Machine-learning estimates, not calculations

According to ML-predicted r2SCAN+rVV10, C15 MgCu$_2$(100) deposited on β-W(110) has a work of separation of 3.9 J/m2.
According to ML-predicted r2SCAN+rVV10, tetragonal NbAs(001) deposited on cubic SrPd$_2$(100) has a work of separation of 2.9 J/m2.